Surrogate-model predictions

| Crystal | Symmetry | Case | Method | Remark | Result |
|---|---|---|---|---|---|
| 4H-SiC | P63mc | C on Si's site next to interstitial Ni | ML-predicted DFT-HSE06 | - | pairing energy (C<sub>Si</sub><sup>0</sup> + Ni<sub>i</sub><sup>0</sup> -> (C<sub>Si</sub>-Ni<sub>i</sub>)<sup>0</sup>, positive if bound) 1.02 eV |
| rhombohedral AlLaO<sub>3</sub> | #167 | lithium-sodium pair (Li<sub>Al</sub>–Na<sub>Al</sub>) | estimated DFT-HSE06 | - | pairing energy (Li<sub>Al</sub><sup>0</sup> + Na<sub>Al</sub><sup>0</sup> -> (Li<sub>Al</sub>-Na<sub>Al</sub>)<sup>0</sup>, positive if bound) 1.2 eV |
| β-Ga<sub>2</sub>O<sub>3</sub> | - | lanthanum-gallium pair (La<sub>Ga</sub>–Ga<sub>i</sub>) | ML-estimated DFT-HSE06 | shallow levels aren't counted | (3+/+) defect level above the top of the valence band 3.62 eV |
| cubic BAs | #216 | cobalt-potassium pair (Co<sub>i</sub>–K<sub>i</sub>) | ML-predicted DFT-HSE06 | - | pairing energy (Co<sub>i</sub><sup>+</sup> + K<sub>i</sub><sup>+</sup> -> (Co<sub>i</sub>-K<sub>i</sub>)<sup>2+</sup>, positive if bound) -0.26 eV |
| zircon (ZrSiO<sub>4</sub>) | - | tantalum-nickel pair (Ta<sub>Zr</sub>–Ni<sub>i</sub>) | ML-predicted DFT-HSE06 | - | pairing energy (neutral pair from neutral constituents, positive if bound) 0.67 eV |
| zincite (ZnO) | - | germanium-manganese pair (Ge<sub>Zn</sub>–Mn<sub>i</sub>) | surrogate DFT-HSE06 | shallow levels aren't counted | (2+/+) defect level above the top of the valence band 1.91 eV |
| zinc-blende BN | - | diffusion of the Br<sub>N</sub>-v<sub>N</sub> complex, charge state +3 | ML-estimated DFT-HSE06 | - | migration barrier 7.12 eV |
| low quartz (SiO<sub>2</sub>) | - | vacancy-nitrogen pair (v<sub>Si</sub>–N<sub>i</sub>) | ML-predicted DFT-HSE06 | - | pairing energy (p-type limit, E<sub>F</sub> = E<sub>v</sub>, positive if bound) 4.36 eV |
| wurtzite GaN | - | chlorine-vacancy pair (Cl<sub>N</sub>–v<sub>N</sub>) | ML-estimated DFT-HSE06 | - | pairing energy (n-type limit, E<sub>F</sub> = E<sub>c</sub>, positive if bound) 1.26 eV |
| Si3N4 | P63/m | Ag migration by the interstitial mechanism, β-phase, charge +2 | ML-predicted DFT-HSE06 | - | migration barrier 0.18 eV |
| diamond cubic Si | #227 | bismuth-cobalt pair (Bi<sub>Si</sub>–Co<sub>Si</sub>) | estimated DFT-HSE06 | shallow levels aren't counted | (+/0) defect level above the top of the valence band 0.35 eV |
| CuAu-I ordered GaInAs<sub>2</sub> | - | phosphorus-nitrogen pair (P<sub>In</sub>–N<sub>i</sub>), modeled as an ordered alloy | ML-DFT-HSE06 | - | pairing energy (P<sub>In</sub><sup>+</sup> + N<sub>i</sub><sup>0</sup> -> (P<sub>In</sub>-N<sub>i</sub>)<sup>+</sup>, positive if bound) 1.55 eV |
| HfO<sub>2</sub> | #29 | beryllium-calcium pair (Be<sub>Hf</sub>–Ca<sub>Hf</sub>) | estimated DFT-HSE06 | - | pairing energy (Be<sub>Hf</sub><sup>0</sup> + Ca<sub>Hf</sub><sup>2-</sup> -> (Be<sub>Hf</sub>-Ca<sub>Hf</sub>)<sup>2-</sup>, positive if bound) 1.28 eV |
| rutile GeO<sub>2</sub> | - | silver-gallium pair (Ag<sub>Ge</sub>–Ga<sub>O</sub>) | ML-DFT-HSE06 | shallow levels aren't counted | (4+/2+) defect level above the top of the valence band 0.98 eV |
| zinc-blende GaP | F-43m | Si on Ga's site next to interstitial vanadium (V, which isn't a vacancy) | estimated DFT-HSE06 | - | pairing energy (neutral pair from neutral constituents, positive if bound) 0.42 eV |
| alpha-Al2O3 | R-3c | Re on Al's site next to Ti on Al's site | surrogate DFT-HSE06 | - | pairing energy (Re<sub>Al</sub><sup>+</sup> + Ti<sub>Al</sub><sup>+</sup> -> (Re<sub>Al</sub>-Ti<sub>Al</sub>)<sup>2+</sup>, positive if bound) -0.28 eV |
| MgO | Fm-3m | interstitial Cl next to interstitial Fe | ML-predicted DFT-HSE06 | - | pairing energy (Cl<sub>i</sub><sup>-</sup> + Fe<sub>i</sub><sup>+</sup> -> (Cl<sub>i</sub>-Fe<sub>i</sub>)<sup>0</sup>, positive if bound) 0.97 eV |
| SnO2 | P42/mnm | N migration by the interstitial mechanism, rutile, charge -3 | ML-predicted DFT-r2SCAN | - | migration barrier 1.45 eV |
| HfZrO4 | Pc | Ge on Hf's site next to Sc on Zr's site, an ordered alloy | ML-predicted DFT-HSE06 | shallow levels aren't counted | (−/3−) defect level above the top of the valence band 4.36 eV |
| InGaZnO4 | P2/m | Cd on In's site next to F on O's site, an ordered alloy | ML-estimated DFT-HSE06 | - | pairing energy (neutral pair from neutral constituents, positive if bound) 3.01 eV |
| orthorhombic Si<sub>2</sub>N<sub>2</sub>O | - | diffusion of the As<sub>N</sub>-v<sub>N</sub> complex, charge state -1 | ML-DFT-r2SCAN | - | migration barrier 4.53 eV |
| zinc-blende GaAs | F-43m | B on Ga's site next to S on As's site | ML-DFT-HSE06 | - | pairing energy (B<sub>Ga</sub><sup>0</sup> + S<sub>As</sub><sup>+</sup> -> (B<sub>Ga</sub>-S<sub>As</sub>)<sup>+</sup>, positive if bound) -0.27 eV |
| CaF2 | Fm-3m | Te migration by the vacancy mechanism, fluorite-type, on F's site, paired with a vacancy of F, charge 0 | surrogate DFT-r2SCAN | - | migration barrier 2.2 eV |
| zinc-blende CdTe | - | iodine-vacancy pair (I<sub>Te</sub>–v<sub>Te</sub>) | surrogate DFT-HSE06 | - | pairing energy (I<sub>Te</sub><sup>+</sup> + v<sub>Te</sub><sup>0</sup> -> (I<sub>Te</sub>-v<sub>Te</sub>)<sup>+</sup>, positive if bound) 0.25 eV |
| anatase TiO<sub>2</sub> | - | diffusion of the Te<sub>O</sub>-v<sub>O</sub> complex, charge state +2 | ML-DFT-HSE06 | - | migration barrier 2.44 eV |
| C | #227 | selenium-cobalt pair (Se<sub>C</sub>–Co<sub>i</sub>) | ML-predicted DFT-HSE06 | shallow levels aren't counted | (3+/2+) defect level above the top of the valence band 1.03 eV |
| cuprite Cu<sub>2</sub>O | - | hafnium-nitrogen pair (Hf<sub>Cu</sub>–N<sub>i</sub>) | ML-predicted DFT-HSE06 | - | pairing energy (Hf<sub>Cu</sub><sup>+</sup> + N<sub>i</sub><sup>-</sup> -> (Hf<sub>Cu</sub>-N<sub>i</sub>)<sup>0</sup>, positive if bound) 1.5 eV |
| cubic Y<sub>2</sub>O<sub>3</sub> | - | magnesium-oxygen pair (Mg<sub>Y</sub>–O<sub>i</sub>) | ML-estimated DFT-HSE06 | - | pairing energy (E<sub>F</sub> = E<sub>v</sub> + E<sub>g</sub>/2, positive if bound) -0.43 eV |
| baddeleyite (ZrO<sub>2</sub>) | - | barium-rhenium pair (Ba<sub>Zr</sub>–Re<sub>Zr</sub>) | surrogate DFT-HSE06 | shallow levels aren't counted | (2−/3−) defect level above the top of the valence band 5.1 eV |
| zinc-blende ZnSe | - | lutetium-tin pair (Lu<sub>Zn</sub>–Sn<sub>Zn</sub>) | ML-predicted DFT-HSE06 | - | pairing energy (Lu<sub>Zn</sub><sup>+</sup> + Sn<sub>Zn</sub><sup>2+</sup> -> (Lu<sub>Zn</sub>-Sn<sub>Zn</sub>)<sup>3+</sup>, positive if bound) -0.62 eV |
| cubic GaSb | - | strontium-tellurium pair (Sr<sub>Ga</sub>–Te<sub>Sb</sub>) | ML-predicted DFT-HSE06 | - | pairing energy (Sr<sub>Ga</sub><sup>-</sup> + Te<sub>Sb</sub><sup>+</sup> -> (Sr<sub>Ga</sub>-Te<sub>Sb</sub>)<sup>0</sup>, positive if bound) 0.55 eV |
| 2H-MoS<sub>2</sub> | #194 | rhenium-titanium pair (Re<sub>Mo</sub>–Ti<sub>Mo</sub>) | ML-predicted DFT-HSE06 | - | pairing energy (Re<sub>Mo</sub><sup>+</sup> + Ti<sub>Mo</sub><sup>-</sup> -> (Re<sub>Mo</sub>-Ti<sub>Mo</sub>)<sup>0</sup>, positive if bound) 0.44 eV |